Learned estimates of DFT results for materials that may not exist (not simulated directly):

F-43m ZnS(110) with a Pa-3 MgTe2(110) overlayer; ML-r2SCAN+rVV10 with HSE06 band edges; valence band offset ΔEv (positive if lower in ZnS): 1.1 eV
triclinic Mg2Ga4GeSe8S3 [P1, #1]; ML-HSE06+D3; formation energy per atom: -0.8 eV/atom
R-3m RbDyO2(0001) with an I4/mmm Sr2ZnN2(001) overlayer, coincidence cell 2; ML-r2SCAN+rVV10 with HSE06 band edges (remark: 4f levels left out); valence band offset ΔEv (positive if lower in RbDyO2): -0.2 eV
hexagonal Nb2Co3Ge [P63/mmc, #194], (11-22) surface; ML-DFT (r2SCAN); surface energy σ: 2.4 J m-2
orthorhombic EuScCuAg2Te4 [Pca21, #29]; ML-r2SCAN+rVV10; predicted band gap: 0.3 eV
orthorhombic Y2Hf4Mo4N9 [Imma, #74]; ML-DFT (r2SCAN); bulk elastic modulus: 258 GPa
orthorhombic Sc5HfGa6 [Immm, #71]; ML-DFT (r2SCAN); modulus of elasticity in shear: 39 GPa
glassy 86.3SiO2·5.3La2O3·8.4CaO; ML-r2SCAN with HSE06's shift (remark: a learned potential made the glass; this method failed a lab check); predicted band gap energy by the Tauc method: 6.7 eV
cubic Pd(TeO3)2 [Pa-3, #205], nitrogen incorporated on the oxygen sublattice; ML-hybrid DFT (HSE06) (remark: further charges may be stable); ε(1-/0) − Ev: 1.8 eV
glassy 71.8GeO2-28.2Al2O3 (mol%); ML-DFT (r2SCAN) (remark: a learned potential made the glass); per-atom formation energy: -2.5 eV/atom
GaSb/Cd0.0625Zn0.9375Te heterojunction on InP(110); ML-HSE06 + SOC (remark: this method failed a lab check); conduction band offset ΔEc (positive if lower in GaSb): 0.5 eV
hexagonal InF2 [P63mc, #186]; ML-DFT (r2SCAN); predicted band gap: 2.0 eV
monoclinic YAgTe2O8 [C2/m, #12]; ML-DFT (r2SCAN); bulk elastic modulus: 68 GPa
rhombohedral NaBiS3 [R-3, #148]; ML-DFT (r2SCAN); predicted band gap: 1.3 eV
film of P6/mmm TaB2(10-11) on Fm-3m GeTe(100); ML-r2SCAN+rVV10 (remark: this method failed a lab check); ideal work of separation: 1.2 J m-2
orthorhombic Y4RhAg3 [Pmmm, #47]; ML-DFT (r2SCAN); modulus of elasticity in shear: 29 GPa
glassy 83.7ZrO2-10.5Y2O3-5.8B2O3 (mol%); ML-r2SCAN with HSE06's shift (remark: a learned potential made the glass; this method failed a lab check); predicted band gap energy by the Tauc method: 5.2 eV
Ga4AlSb5 [R3m], Si on Ga's site; ML-hybrid DFT (HSE06) (remark: further charges may be stable); ε(0/1+) − Ev: 1.0 eV
orthorhombic GaFeO3 [Pnma, #62], (001) surface, from the bulk band edges; ML-hybrid DFT (HSE06); VBM depth below vacuum: 7.3 eV
film of amorphous Ba0.9Sc0.1O1.05 on GaN; ML-r2SCAN with hybrid band edges (remark: a learned potential made the glass; this method failed a lab check); conduction band offset (CBO, Ba0.9Sc0.1O1.05 relative to GaN): 0.9 eV
cubic lanthanum nitride [Pm-3m, #221], (111) surface; ML-DFT (r2SCAN); r2SCAN-calculated fluorine adsorption energy ΔE_F: -2.1 eV
F-43m AlSb(110) covered by Fm-3m ZrB12(110); ML-r2SCAN+rVV10 with HSE06 band edges (remark: this method failed a lab check); n-type Schottky barrier: 1.0 eV
Ca3Au/4H-SiC(0001); ML-r2SCAN with HSE06 band edges (remark: this method failed a lab check); n-type Schottky barrier: 1.2 eV
tetragonal Ca12La3Hf4Pt6N6 [P4/nmm, #129], (103) surface; ML-DFT (r2SCAN); work function φ: 2.7 eV
Ge0.1875Si0.8125/Ge0.28125Si0.71875 heterojunction on Si(001); ML-HSE06 + SOC (remark: this method failed a lab check); valence band offset ΔEv (positive if lower in Si0.71875Ge0.28125): -0.1 eV
Cs4Hg9B6Te8Se6 [P4]; ML-r2SCAN+rVV10; hole effective mass: 1.3 m_e
C12H13N3O2S [P-1]; ML-r2SCAN+rVV10; average electron effective mass: 6 m_e
tetragonal ScTi2Ni9 [P4/mmm, #123]; ML-DFT (r2SCAN); bulk elastic modulus: 195 GPa
Sc2TaF3 [Pnma], (114) surface; ML-DFT (r2SCAN); work function φ: 3.2 eV
rhombohedral Sr6CaTi(BO3)6 [R-3, #148], neutral strontium monovacancy, strontium-rich environment; ML-DFT (r2SCAN); ΔEf: 10.0 eV
amorphous Sb15Ge11S74; ML-r2SCAN+D3 (remark: a learned potential made the glass); per-atom formation energy: -0.1 eV/atom
monoclinic Ca2Zr3O8 [P2/c, #13]; ML-DFT (r2SCAN); bulk elastic modulus: 120 GPa